These calculated values have been blurred a little, so none is exact

At the approximate HSE06 level, a complex of Si replacing Hf and Ta replacing Hf in ferroelectric orthorhombic hafnium oxide (remark: some electrons of Si_Hf–Ta_Hf(-7) may be the host's own; Si_Hf–Ta_Hf(-7) may not be converged; some electrons of Ta_Hf(-5) may be the host's own; Ta_Hf(-5) may not be converged) shows a binding energy (positive if they attract) (Si_Hf(-2) + Ta_Hf(-5) → Si_Hf–Ta_Hf(-7)) of -0.63 eV.